Machine-learning estimates, not calculations

ferroelectric orthorhombic hafnium(IV) oxide, P-N pair (P_O–N_O)
functional: ML-HSE
remark: shallow levels aren't counted
trap level E_t − E_v (0/+2): 2.89 eV

B4 zinc monoxide, Te-Ta pair (Te_O–Ta_Zn)
functional: ML-estimated HSE
remark: shallow levels aren't counted
trap level E_t − E_v (+1/+2): 2.15 eV

baddeleyite (zirconium(IV) oxide), interstitial vanadium neighboring Ga on the Zr site
functional: estimated HSE
remark: shallow levels aren't counted
trap level E_t − E_v (0/+1): 3.45 eV

2H-moly disulfide (space group P6_3/mmc), Mn-F pair (Mn_i–F_S)
functional: ML-HSE
remark: shallow levels aren't counted
trap level E_t − E_v (+1/+2): 0.34 eV

4H-carborundum, Fe-Fe pair (Fe_i–Fe_i)
functional: ML-predicted HSE
remark: shallow levels aren't counted
trap level E_t − E_v (0/+1): 2.16 eV

sapphire (aluminum(III) oxide), Ti-Be pair (Ti_Al–Be_Al)
functional: estimated HSE
remark: shallow levels aren't counted
trap level E_t − E_v (+1/+2): 0.47 eV

zircon-type hafnium(IV) silicate, Zn-La pair (Zn_Hf–La_Hf)
functional: estimated HSE
remark: shallow levels aren't counted
trap level E_t − E_v (-3/-2): 1.79 eV

zincblende gallium monophosphide (space group F-43m), Cr-Li pair (Cr_i–Li_Ga)
functional: ML-HSE
remark: shallow levels aren't counted
trap level E_t − E_v (0/+1): 0.11 eV

monoclinic gallium sesquioxide, Li-Cl pair (Li_Ga–Cl_O)
functional: ML-predicted HSE
remark: shallow levels aren't counted
trap level E_t − E_v (+1/+2): 0.63 eV

cubic scandium sesquioxide (space group Ia-3), vacancy-C pair (V_O–C_O)
functional: ML-predicted HSE
remark: shallow levels aren't counted
trap level E_t − E_v (+3/+4): 2.52 eV

tetragonal strontium titanium trioxide, N-B pair (N_O–B_Ti)
functional: surrogate HSE
remark: shallow levels aren't counted
trap level E_t − E_v (+2/+3): 1.84 eV

quartz (silicon(IV) oxide) (space group P3_221), Y-Hf pair (Y_Si–Hf_Si)
functional: ML-estimated HSE
remark: shallow levels aren't counted
trap level E_t − E_v (-1/0): 2.44 eV

zincblende zinc monoselenide (space group F-43m), N-As pair (N_Se–As_Zn)
functional: estimated HSE
remark: shallow levels aren't counted
trap level E_t − E_v (-2/0): 2.23 eV

Cu2O (red copper oxide) (space group Pn-3m), vacancy-As pair (V_O–As_Cu)
functional: ML-predicted HSE
remark: shallow levels aren't counted
trap level E_t − E_v (0/+1): 1.07 eV

bixbyite diindium trioxide, Mn-Ge pair (Mn_i–Ge_In)
functional: ML-estimated HSE
remark: shallow levels aren't counted
trap level E_t − E_v (+2/+3): 1.62 eV

2H-aluminium nitride, Ni-Zn pair (Ni_i–Zn_Al)
functional: ML-HSE
remark: shallow levels aren't counted
trap level E_t − E_v (0/+1): 1.84 eV

wurtzite gallium mononitride (space group P6_3mc), Si-C pair (Si_N–C_Ga)
functional: surrogate HSE
remark: shallow levels aren't counted
trap level E_t − E_v (+1/+2): 0.94 eV

hexagonal La2O3 (space group P-3m1), As on O's site next to Ta on La's site
functional: estimated HSE
remark: shallow levels aren't counted
trap level E_t − E_v (+3/+5): 1.86 eV

diamond (carbon), Fe-vacancy pair (Fe_i–V_C)
functional: ML-estimated HSE
remark: shallow levels aren't counted
trap level E_t − E_v (-2/-1): 4.71 eV

h-BN (space group P63/mmc), C on N's site next to interstitial Mn
functional: ML-predicted HSE
remark: shallow levels aren't counted
trap level E_t − E_v (-1/0): 5.5 eV

cubic indium monophosphide (space group F-43m), F-N pair (F_i–N_P)
functional: estimated HSE
remark: shallow levels aren't counted
trap level E_t − E_v (-1/+1): 0.46 eV

2H-tungsten(IV) sulfide, Zr-Ta pair (Zr_W–Ta_W)
functional: ML-estimated HSE
remark: shallow levels aren't counted
trap level E_t − E_v (-3/-2): 1.09 eV

β-trisilicon tetranitride, H-Sc pair (H_i–Sc_Si)
functional: estimated HSE
remark: shallow levels aren't counted
trap level E_t − E_v (-2/0): 4.03 eV

2H-tungsten(IV) selenide, Zr-P pair (Zr_W–P_Se)
functional: ML-HSE
remark: shallow levels aren't counted
trap level E_t − E_v (-3/-2): 1.24 eV